Machine-learned estimates follow: all values approximate what the named method would give, and none is a calculation or measurement. Some random noise has been added.

[ML-predicted r2SCAN] The relaxed separation work (lower of the values for leaving the impurity on the film or on the substrate) for Mo(110)/VB(101) (CrB structure) with 5.9 Cl atoms per square nanometre between film and substrate (remark: not checked against measurements) is 0.3 J/m².
Property: work of separation; system: Au(111) on LaGaO3(010) (orthorhombic perovskite structure) with F at a coverage of 0.76 ML where the two meet (remark: not checked against measurements); ML-predicted r2SCAN value: about 1.13 J/m².
Turning to the NiAl(110)/C49-type HfSi2(101) stack with 9.4 atoms of Mn per square nanometre between the layers (remark: this method has passed no lab check, and failed one on pairs that react), the ML-predicted r2SCAN+rVV10 relaxed separation work (lower of the values for leaving the impurity on the film or on the substrate) amounts to 3.7 J/m².
For ReB2(10-10) (rhenium diboride structure) covered first with an amount of F equivalent to 0.38 ML and then with NiAl(110) (remark: not checked against measurements), the relaxed separation work (lower of the values for leaving the impurity on the film or on the substrate) at the ML-predicted r2SCAN level of theory is about 0.95 J/m².
Using ML-predicted r2SCAN+rVV10, we find that the interfacial work of separation for Re(0001) on anti-anatase-type Mo2N(001) with F at an areal density of 8.9 nm^-2 where the two meet (remark: this method has passed no lab check, and failed one on pairs that react) is 1.3 J/m2.
Evaluating the work of separation for the Ag(111)/Mo5Si3(101) (W5Si3 structure) junction incorporating 13.5 atoms/nm² of S (remark: not checked against measurements) with ML-predicted r2SCAN gives about 0.65 J/m².
With the ML-predicted r2SCAN+rVV10 functional, the work of separation after relaxation for Sn(100) deposited over an amount of H equivalent to 1.25 ML on V-ended 211 MAX-type V2AlC(0001) (remark: this method has passed no lab check, and failed one on pairs that react) works out to 0.90 J/m2.
With the ML-predicted r2SCAN+rVV10 functional, the work of adhesion (energy per area to part the interface into relaxed surfaces, leaving the impurity where the energy is lower) for the Pd(001)/X2 oxyorthosilicate-type Y2SiO5(-111) interface after the addition of 10.6 atoms of C per square nanometre (remark: this method failed a lab check: a work of adhesion's change between two substrates) works out to 1.0 J/m².
ML-predicted r2SCAN+rVV10 | Cu3Au(111) on rutile-type IrO2(110) with 4.2 atoms of S per square nanometre between them (remark: this method has passed no lab check, and failed one on pairs that react) | relaxed separation work | 1.5 J/m²
Using ML-predicted r2SCAN, we find that the work of separation for Rh(001) on Ga2O3(100) (β-gallia structure) with 7.1 atoms/nm² of S where the two meet (remark: not checked against measurements) is about 0.0 J/m2.
Within ML-predicted r2SCAN, the relaxed adhesion energy (work per area to split the interface, minimized over which surface keeps the impurity) for the La(111)/rock salt-type TiN(001) stack with 9.5e14 atoms/cm² of C between the layers (remark: not checked against measurements) comes to 0.3 J/m2.
The ML-predicted r2SCAN functional places the impurity-modified work of separation for a layer of Ag(001) on a substrate of ZrN(001) (rock salt structure) with an amount of S equivalent to 1.00 ML sandwiched between them (remark: not checked against measurements) at about 0.6 J/m².
Using ML-predicted r2SCAN, we find that the work of adhesion (energy per area to part the interface into relaxed surfaces, leaving the impurity where the energy is lower) for an interface holding 5.7e14 C atoms per square centimetre between Cu(111) and Ga2O3(100) (β-gallia structure) (remark: not checked against measurements) is about 0.0 J/m².
